Machine-learning estimates, not calculations

## GaP, migration of the C interstitial, q=-2
ML-HSE06 hybrid DFT results
migration barrier: 1.22 eV

## AlAs, migration of the Br interstitial, q=+3
estimated r2SCAN meta-GGA results
migration barrier: 1.68 eV

## GaAs (F-43m), Ge migration by the interstitial mechanism, zinc-blende, charge +4
ML-estimated r2SCAN meta-GGA results
migration barrier: 1.87 eV

## YF3 (Pnma), Sn migration by the interstitial mechanism, orthorhombic, charge 0
surrogate HSE06 hybrid DFT results
migration barrier: 0.71 eV

## BN (P63/mmc), migration of the Cr interstitial, hexagonal, q=+2
surrogate HSE06 hybrid DFT results
migration barrier: 0.47 eV

## TiO2 (P42/mnm), migration of the Zn interstitial, rutile, q=0
ML-predicted r2SCAN meta-GGA results
migration barrier: 0.68 eV

## SiC (F-43m), Vac_{Si}-mediated Ca_{Si} diffusion, 3C, q=-2
ML-r2SCAN meta-GGA results
migration barrier: 4.19 eV

## ZrO2 (P21/c), migration of the Fe interstitial, monoclinic, q=+1
surrogate HSE06 hybrid DFT results
migration barrier: 2.67 eV

## GeO2 (P42/mnm), migration of the I interstitial, rutile, q=+1
ML-predicted r2SCAN meta-GGA results
migration barrier: 0.94 eV

## In2O3 (Ia-3), Mn migration by the interstitial mechanism, bixbyite, charge +1
surrogate r2SCAN meta-GGA results
migration barrier: 0.65 eV

## Ga2O3 (C2/m), Ta migration by the vacancy mechanism, β-phase, on Ga's site, paired with a vacancy of Ga, charge -1
estimated r2SCAN meta-GGA results
migration barrier: 2.75 eV

## Y2O3 (Ia-3), Vac_{Y}-mediated Cd_{Y} diffusion, bixbyite, q=-4
surrogate r2SCAN meta-GGA results
migration barrier: 2.36 eV

## InP, migration of the H interstitial, q=-1
surrogate r2SCAN meta-GGA results
migration barrier: 1.08 eV

## CdTe, Vac_{Cd}-mediated Y_{Cd} diffusion, q=-1
surrogate r2SCAN meta-GGA results
migration barrier: 1.56 eV

## ZnGaInO4 (P2/m), migration of the Nb interstitial, ordered crystalline, q=+5
ML-predicted HSE06 hybrid DFT results
migration barrier: 1.63 eV

## ZnSe (F-43m), Ti migration by the interstitial mechanism, zinc-blende, charge +1
ML-estimated r2SCAN meta-GGA results
migration barrier: 1.25 eV